Source of all values: a machine-learned model estimating the named method's output, not calculations or measurements. Some random noise has been added.

[ML-predicted HSE06] The interstitial trapping energy for Si (Fd-3m) containing one Al atom in an interstitial position attached to a single Bi4V defect (remark: all defects neutral) is about 1.3 eV.
For the neutral-pair binding energy for Ru on a host lattice site next to an interstitial Zr atom in Si, the ML-predicted HSE06 value is about 1.9 eV.
Checked the ML-predicted r2SCAN interface segregation energy (lowest-energy interface site minus semiconductor bulk site) for one O atom in an interstitial position at the boundary between SiGe(110) and a film of Hf5Sn3 (remark: an idealized interface) and got -2.19 eV.
[ML-predicted r2SCAN] The bulk-to-interface segregation energy for the Au interstitial at the junction of amorphous SiO1.22N0.52 and SiGe(001) (remark: an idealized interface; a learned potential made the glass) is -1.61 eV.
For reference, the ML-predicted HSE06 defect-pair binding energy for Co occupying one Ge site and B at an interstitial site on neighbouring sites in germanium (remark: all defects neutral) is 2.7 eV.
Our ML-predicted r2SCAN+rVV10 estimate of the work of separation after relaxation for Pb(001) in contact with RuSi(110) (caesium chloride structure) across an interface containing 2.8e14 Cr atoms per square centimetre (remark: this method has passed no lab check, and failed one on pairs that react) is 1.8 J/m².
